## Os on ZnO(000-1)
ML-r²SCAN with HSE06 band edges results
remark: this method failed a lab check
electron barrier height: 0.06 eV